A neutral O vacancy in Cs2SiW2SeO12 (space group C2/m) (O-rich) was studied in ML-HSE06, where its ΔE<sub>f</sub> equals 1.24 eV.
A neutral Si vacancy in Ca2Si (space group Pnma) (Si-rich) was studied in ML-r2SCAN, where its ΔE<sub>f</sub> equals 2.56 eV.
A neutral vacant Ga site (VGa) in ScGaO<sub>3</sub> (space group C2/m) (Ga-rich limit) was studied in ML-r2SCAN, where its ΔE<sub>f</sub> equals 9.29 eV.
A neutral vacant Ni site (VNi) in NiB<sub>2</sub> (space group P6/mmm) (Ni-rich limit) was studied in ML-r2SCAN, where its ΔE<sub>f</sub> equals 1.04 eV.
Within ML-r2SCAN, a neutral vacant N site (Va<sub>N</sub>) in Ba<sub>2</sub>VN<sub>3</sub> (space group R32) (N-rich limit) is found to have a ΔE<sub>f</sub> of 3.16 eV.
Within ML-r2SCAN, a neutral Ca vacancy in Rb2KCaF5 (space group P4/mmm) (Ca-rich) is found to have a ΔE<sub>f</sub> of 13.72 eV.
A neutral Ti vacancy in Ti3WN4 (space group I-43m) (Ti-rich) was studied in ML-r2SCAN, where its ΔE<sub>f</sub> equals 1.80 eV.
Within ML-r2SCAN+rVV10, a neutral vacant P site (VP) in HgAsP (space group C2) (P-rich limit) is found to have a ΔE<sub>f</sub> of 1.38 eV.
Within ML-r2SCAN, a neutral N vacancy in Ti5ZrN4 (space group C2/m) (N-rich) is found to have a ΔE<sub>f</sub> of 3.95 eV.
Within ML-r2SCAN, a neutral Rb vacancy in Rb3HfZr8Te7 (space group P-43m) (Rb-rich) is found to have a ΔE<sub>f</sub> of 0.75 eV.
Within ML-r2SCAN, a neutral vacant S site (VS) in Sr<sub>2</sub>Al<sub>2</sub>Te<sub>2</sub>S<sub>3</sub> (space group P-3m1) (S-rich limit) is found to have a ΔE<sub>f</sub> of 3.62 eV.
A neutral Se vacancy in monoclinic Li3Mg2USe6 (space group C2/m, no. 12) (Se-rich limit) was studied in ML-r2SCAN, where its ΔE<sub>f</sub> equals 2.76 eV.
Within ML-r2SCAN, a neutral vacant Ba site (VBa) in BaIr<sub>3</sub>Ni<sub>2</sub> (space group P6/mmm) (Ba-rich limit) is found to have a ΔE<sub>f</sub> of 3.57 eV.
A neutral vacant B site (VB) in Ti<sub>3</sub>AuB (space group Pm-3m) (B-rich limit) was studied in ML-r2SCAN+rVV10, where its ΔE<sub>f</sub> equals 2.34 eV.
Within ML-r2SCAN, a neutral vacant Mn site (VMn) in Mn<sub>3</sub>Pt<sub>5</sub> (space group Cmmm) (Mn-rich limit) is found to have a ΔE<sub>f</sub> of 2.59 eV.
Within ML-r2SCAN, a neutral vacant H site (VH) in LiMgAlH<sub>6</sub> (space group P321) (H-rich limit) is found to have a ΔE<sub>f</sub> of 1.47 eV.
A neutral vacant Cu site (VCu) in Fe<sub>13</sub>Ti<sub>7</sub>Cu<sub>30</sub> (space group P1) (Cu-rich limit) was studied in ML-r2SCAN+U, where its ΔE<sub>f</sub> equals 0.81 eV.
A neutral vacant As site (VAs) in KLi<sub>2</sub>Cu<sub>3</sub>As<sub>2</sub> (space group R-3m) (As-rich limit) was studied in ML-r2SCAN, where its ΔE<sub>f</sub> equals 3.27 eV.
Within ML-r2SCAN, a neutral N vacancy in Cr2Co3N (space group P-6m2) (N-rich) is found to have a ΔE<sub>f</sub> of 1.75 eV.
A neutral vacant Ge site (VGe) in Ca<sub>9</sub>Ga<sub>6</sub>CuNi<sub>3</sub>Ge<sub>12</sub> (space group P-3m1) (Ge-rich limit) was studied in ML-r2SCAN, where its ΔE<sub>f</sub> equals 0.98 eV.
A neutral vacant Sr site (VSr) in Sr<sub>3</sub>Pt<sub>2</sub>P<sub>4</sub> (space group C2/m) (Sr-rich limit) was studied in ML-r2SCAN, where its ΔE<sub>f</sub> equals 3.91 eV.
A neutral vacant Ni site (VNi) in Zr<sub>2</sub>Ni<sub>4</sub>PtRh (space group Cmcm) (Ni-rich limit) was studied in ML-r2SCAN, where its ΔE<sub>f</sub> equals 1.40 eV.
Within ML-r2SCAN+rVV10, a neutral vacant Te site (VTe) in RbAc<sub>2</sub>CuTeSe<sub>3</sub> (space group Cmcm) (Te-rich limit) is found to have a ΔE<sub>f</sub> of 4.30 eV.
Within ML-r2SCAN, a neutral vacant N site (VN) in Sc<sub>3</sub>Al<sub>2</sub>N (space group P4<sub>1</sub>32) (N-rich limit) is found to have a ΔE<sub>f</sub> of 4.36 eV.
A neutral vacant N site (VN) in Sr<sub>2</sub>AuGaN (space group P2<sub>1</sub>/m) (N-rich limit) was studied in ML-r2SCAN, where its ΔE<sub>f</sub> equals 1.64 eV.
Within ML-r2SCAN, a neutral Ca vacancy in Ca2Ru7B8 (space group C2/m) (Ca-rich) is found to have a ΔE<sub>f</sub> of 3.40 eV.
Within ML-r2SCAN, a neutral vacant Mg site (VMg) in Ac<sub>2</sub>NaMgO (space group P4/mmm) (Mg-rich limit) is found to have a ΔE<sub>f</sub> of 1.13 eV.
A neutral vacant O site (VO) in Ag<sub>2</sub>PdO<sub>2</sub> (space group Immm) (O-rich limit) was studied in ML-r2SCAN, where its ΔE<sub>f</sub> equals 1.59 eV.
Within ML-r2SCAN+rVV10, a neutral vacant Zn site (VZn) in Ca<sub>2</sub>NiZnBi<sub>4</sub> (space group I-4m2) (Zn-rich limit) is found to have a ΔE<sub>f</sub> of 0.43 eV.
Within ML-r2SCAN, a neutral Ni vacancy in ScTi3Ni6Pt2 (space group Cc) (Ni-rich) is found to have a ΔE<sub>f</sub> of 1.43 eV.
A neutral vacant Be site (VBe) in Be<sub>5</sub>Sn (space group Cmmm) (Be-rich limit) was studied in ML-r2SCAN, where its ΔE<sub>f</sub> equals -0.31 eV.
A neutral vacant N site (VN) in DyHfN<sub>2</sub> (space group R-3m) (N-rich limit) was studied in ML-r2SCAN, where its ΔE<sub>f</sub> equals 4.47 eV.